However they are worded, all statements below give machine-learned estimates of the named method's results, not calculations or measurements. Some random noise has been added.

The surrogate HSE prediction for the binding energy (positive if they attract) (between neutral defects) of Au on Ge's site next to interstitial Cl in diamond-cubic Ge (Fd-3m) is about 1.2 eV.
At the surrogate HSE level, the E$_b$ (energy released on pairing) for neutral pair from neutral constituents for a pair made of S substituting for As and a Cr interstitial in zincblende AlAs is 0.3 eV.
Within the surrogate r²SCAN approximation, the segregation energy (negative when the best interface site is more stable than a site inside the semiconductor) for one titanium atom in an interstitial position at the junction of EuSi2 (ThSi2 type) and SiGe(100) (remark: an idealized interface) takes the value about -1.68 eV.
The surrogate r2SCAN+rVV10 value of the impurity-modified work of separation for the Al(111)/TaSi2(11-21) interface with fluorine at a coverage of 1/4 ML (remark: this method has passed no lab check, and failed one on pairs that react) is 1.86 J m-2.
Q: What is the surrogate HSE E_b for neutral defects (> 0 is attractive) for Si on Te's site next to interstitial Nb in ZnTe (F-43m)? A: 3.40 eV.
The binding energy Eb (positive if bound) for neutral defects for Se_{Ge}–Pt_{Ge} in zinc-blende SiGe (an ordered alloy), according to surrogate HSE, is 1.2 eV.
The surrogate HSE binding energy of the complex for neutral defects (energy cost of separating the pair) for nickel on a lattice site complexed with beryllium on a lattice site in diamond cubic silicon is about 0.6 eV.
We report the surrogate HSE E$_{bind}$ (neutral pair from neutral constituents, isolated defects minus complex) for Ru on Ge's site next to interstitial Ru in zinc-blende SiGe (F-43m, an ordered alloy) as 1.61 eV.
Evaluating the segregation energy per atom (most stable interface position minus a position inside the semiconductor) for the TaNi2 (relaxed from COD 1522278)/Ge(111) interface with the Ti_i defect (remark: an idealized interface) with surrogate r²SCAN gives -3.1 eV.
The predicted segregation energy for the Ni3Ge (Cu3Au type)/Ge(100) interface with beryllium at a site normally held by Ge (remark: an idealized interface), using surrogate r²SCAN, is -1.1 eV.
The surrogate r²SCAN prediction for the relaxed work of separation (impurity left on the energetically preferred surface) of the Ru(0001)-on-ε-TaN-structured TaN(11-20) interface carrying chlorine at a coverage of 0.82 ML (remark: not checked against measurements) is 1.05 J m-2.
For the complex formed by an interstitial Pd atom and Si incorporated on the Al sublattice in rhombohedral perovskite LaAlO<sub>3</sub>, the binding energy (positive if they attract) (between neutral defects) at the surrogate HSE level of theory is 0.39 eV.
Based on surrogate r²SCAN, the impurity-modified work of separation for the interface between Pb(001) and Sn-terminated Zr2SnC(0001) containing 1.45 ML of carbon (remark: not checked against measurements) is estimated at about 0.84 J m-2.
With the surrogate r²SCAN functional, the dopant segregation energy for germanium on a host lattice site at the boundary between Si(100) and a film of Ta2Co (relaxed from COD 1524529) (remark: an idealized interface) works out to about 0.1 eV.
